{"formula": "Sr2ZnO3", "sg": "Pnma", "case": "interstitial Ru, in the growth that favours it most", "xc": "ML-r2SCAN with HSE06 band edges", "remark": "further charges may be stable", "defect formation energy with E_F halfway between the VBM and CBM [eV]": 5.4}
{"formula": "Zn4Se3S", "sg": "Pmn2_1, No. 31", "case": "Va_Se, at the defect's most favorable μ limit", "xc": "ML-r2SCAN+rVV10 with HSE06 band edges", "remark": "further charges may be stable", "defect formation energy with E_F halfway between the VBM and CBM [eV]": 2.1}
{"formula": "LaInO3", "sg": "Pnma, No. 62", "case": "N_O, at the defect's most favorable μ limit", "xc": "ML-r2SCAN with HSE06 band edges", "remark": "further charges may be stable", "defect formation energy with E_F halfway between the VBM and CBM [eV]": 2.7}
{"formula": "BiCuTiO4", "sg": "Cc, No. 9", "case": "Pt_i, at the defect's most favorable μ limit", "xc": "ML-r2SCAN with HSE06 band edges", "remark": "further charges may be stable", "defect formation energy with E_F halfway between the VBM and CBM [eV]": 3.1}
{"formula": "BiSeAt", "sg": "P3m1, No. 156", "case": "Sn_Se", "xc": "an ML model of the study of a defect (r2SCAN+rVV10, against HSE06's band edges)", "remark": "further charges may be stable", "E_form (mid-gap Fermi level, growth conditions favoring the defect) [eV]": 1.4}
{"formula": "AgCuZnSnTe4", "sg": "I-4, No. 82", "case": "Al_Sn, at the defect's most favorable μ limit", "xc": "ML-r2SCAN+rVV10 with HSE06 band edges", "remark": "further charges may be stable", "defect formation energy with E_F halfway between the VBM and CBM [eV]": 0.1}
{"formula": "Mg2SiO4", "sg": "Pnma, No. 62", "case": "Mg_i, at the defect's most favorable μ limit", "xc": "ML-r2SCAN with HSE06 band edges", "remark": "further charges may be stable", "defect formation energy with E_F halfway between the VBM and CBM [eV]": 1.1}
{"formula": "BaMg2Sb2", "sg": "P-3m1", "case": "La on Ba's site, in the growth that favours it most", "xc": "ML-r2SCAN+rVV10 with HSE06 band edges", "remark": "further charges may be stable", "defect formation energy with E_F halfway between the VBM and CBM [eV]": -0.3}
{"formula": "HgCd2Te2Se", "sg": "Cmc2_1, No. 36", "case": "H_i, at the defect's most favorable μ limit", "xc": "ML-r2SCAN+rVV10 with HSE06 band edges", "remark": "further charges may be stable", "defect formation energy with E_F halfway between the VBM and CBM [eV]": 1.4}
{"formula": "SrO", "sg": "Pbcm", "case": "Rb on Sr's site", "xc": "an ML model of the study of a defect (r2SCAN+rVV10, against HSE06's band edges, with one trapped carrier's self-interaction removed)", "remark": "further charges may be stable", "E_form (mid-gap Fermi level, growth conditions favoring the defect) [eV]": -0.3}
{"formula": "Fe2ScGaO4", "sg": "P-3m1", "case": "Fe vacancy, in the growth that favours it most", "xc": "ML-r2SCAN with HSE06 band edges", "remark": "further charges may be stable", "defect formation energy with E_F halfway between the VBM and CBM [eV]": 0.4}
{"formula": "LiGeSiP3", "sg": "Cm", "case": "interstitial Cl", "xc": "an ML model of the study of a defect (r2SCAN, against HSE06's band edges)", "remark": "further charges may be stable", "E_form (mid-gap Fermi level, growth conditions favoring the defect) [eV]": 3.4}
{"formula": "CaCuGe2O6", "sg": "C2/c, No. 15", "case": "Ca_Cu, at the defect's most favorable μ limit", "xc": "ML-r2SCAN with HSE06 band edges", "remark": "further charges may be stable", "defect formation energy with E_F halfway between the VBM and CBM [eV]": 1.3}
{"formula": "Li3YS3", "sg": "R-3, No. 148", "case": "Y_Li, at the defect's most favorable μ limit", "xc": "ML-r2SCAN with HSE06 band edges", "remark": "further charges may be stable", "defect formation energy with E_F halfway between the VBM and CBM [eV]": -0.3}
{"formula": "Bi2Si2O7", "sg": "C2/m, No. 12", "case": "Sn_Bi, at the defect's most favorable μ limit", "xc": "ML-r2SCAN with HSE06 band edges", "remark": "further charges may be stable", "defect formation energy with E_F halfway between the VBM and CBM [eV]": 0.5}
{"formula": "Al4SnSe7", "sg": "Pc, No. 7", "case": "Mg_Al, at the defect's most favorable μ limit", "xc": "ML-r2SCAN+rVV10 with HSE06 band edges", "remark": "further charges may be stable", "defect formation energy with E_F halfway between the VBM and CBM [eV]": 0.3}
{"formula": "Y2LuBi3O9", "sg": "Cc, No. 9", "case": "Va_Y, at the defect's most favorable μ limit", "xc": "ML-r2SCAN+rVV10 with HSE06 band edges", "remark": "further charges may be stable", "defect formation energy with E_F halfway between the VBM and CBM [eV]": 0.9}
{"formula": "GaAl3O6", "sg": "R-3", "case": "F on O's site, in the growth that favours it most", "xc": "ML-r2SCAN with HSE06 band edges", "remark": "further charges may be stable", "defect formation energy with E_F halfway between the VBM and CBM [eV]": 0.6}
{"formula": "luzonite-type InGa3As4", "case": "vanadium on the gallium site, at the defect's most favorable μ limit", "xc": "ML-r2SCAN+rVV10 with HSE06 band edges", "remark": "further charges may be stable", "defect formation energy with E_F halfway between the VBM and CBM [eV]": 1.2}
{"formula": "Zn3Mo2O9", "sg": "P2_1/m, No. 11", "case": "H_i, at the defect's most favorable μ limit", "xc": "ML-r2SCAN with HSE06 band edges", "remark": "further charges may be stable", "defect formation energy with E_F halfway between the VBM and CBM [eV]": 0.5}
{"formula": "eulytine-type Bi4Ge3O12", "case": "Pb_Bi, at the defect's most favorable μ limit", "xc": "ML-r2SCAN with HSE06 band edges", "remark": "further charges may be stable", "defect formation energy with E_F halfway between the VBM and CBM [eV]": 0.1}
{"formula": "Cu4SnP10", "sg": "R3m", "case": "N on P's site, in the growth that favours it most", "xc": "ML-r2SCAN with HSE06 band edges", "remark": "further charges may be stable", "defect formation energy with E_F halfway between the VBM and CBM [eV]": 1.6}
{"formula": "Bi3NbO7", "sg": "C222_1, No. 20", "case": "Cl_O, at the defect's most favorable μ limit", "xc": "ML-r2SCAN with HSE06 band edges", "remark": "further charges may be stable", "defect formation energy with E_F halfway between the VBM and CBM [eV]": 1.6}
{"formula": "GdV3O9", "sg": "P21/m", "case": "Gd on V's site, in the growth that favours it most", "xc": "ML-r2SCAN with HSE06 band edges", "remark": "further charges may be stable", "defect formation energy with E_F halfway between the VBM and CBM [eV]": 4.1}